Calculated results with some random noise added

crystal	space group	system	theory	remark	result
ordered Hf0.5Zr0.5O2	Pc	silicon incorporated on the hafnium sublattice next to interstitial oxygen (Si_Hf–O_i), alloy in an ordered configuration	approximate DFT-HSE06	-	(-2/0) CTL above the VBM 2.6 eV
monoclinic HfO2	-	aluminum incorporated on the hafnium sublattice next to magnesium incorporated on the hafnium sublattice (Al_Hf–Mg_Hf)	approximate DFT-HSE06	the host may rearrange around Al_Hf–Mg_Hf(-1)	(-3/-1) CTL above the VBM 0.87 eV
alpha-Al2O3	R-3c	magnesium incorporated on the aluminum sublattice next to nitrogen incorporated on the oxygen sublattice (Mg_Al–N_O)	approximate DFT-HSE06	-	(0/+1) CTL above the VBM 1.35 eV
4H-SiC	-	germanium incorporated on the silicon sublattice next to the carbon vacancy (Ge_Si–V_C)	approximate DFT-HSE06	-	(+1/+2) CTL above the VBM 1.61 eV
fluorite CaF2	-	sodium incorporated on the calcium sublattice next to yttrium incorporated on the calcium sublattice (Na_Ca–Y_Ca)	approximate DFT-HSE06	the host may rearrange around Na_Ca–Y_Ca(-2)	(-2/0) CTL above the VBM 9.14 eV
hexagonal La2O3	-	germanium incorporated on the lanthanum sublattice next to yttrium incorporated on the lanthanum sublattice (Ge_La–Y_La)	approximate DFT-HSE06	Ge_La–Y_La(-1) has rearranged away from the named sites; the host may rearrange around Ge_La–Y_La(-1); the host may rearrange around Ge_La–Y_La(-3)	(-3/-1) CTL above the VBM 5.15 eV